| crystal | space group | functional | shear modulus [GPa] |
|---|---|---|---|
| AgCd3Pd(PO4)3 | No. 15 | ML-r²SCAN+rVV10 | 34.9 |
| Sr3SiO2 | No. 12 | ML-r²SCAN+rVV10 | 30.2 |
| Sr4Ru7RhGe8 | P-42m | ML-DFT (r2SCAN) | 54 |
| Bi4TeBr | No. 164 | ML-r²SCAN+rVV10 | 14.5 |
| ZrPdAg | No. 63 | ML-DFT (r2SCAN) | 51 |
| Zr8GeSi7 | P-1 | ML-DFT (r2SCAN) | 97 |
| CaCu5-type ThCo5 | - | ML-DFT (r2SCAN) | 40.9 |
| Cs2MnSn7Po7Se2 | Cmmm | ML-r²SCAN+rVV10 | 15.0 |
| Ba2PtCu | No. 38 | ML-DFT (r2SCAN) | 13.9 |
| SrMg2Ag2 | No. 139 | ML-DFT (r2SCAN) | 14.6 |
| Ni4CdZn4 | No. 107 | ML-DFT (r2SCAN) | 50 |
| Ca3FeGa3Rh2 | No. 189 | ML-DFT (r2SCAN) | 31.5 |